ZrSc<sub>2</sub>GaC<sub>2</sub> (zirconium scandium gallium carbide) (P-3m1), neutral C vacancy (VC), C-rich by ML-r2SCAN → ΔE<sub>f</sub> 1.73 eV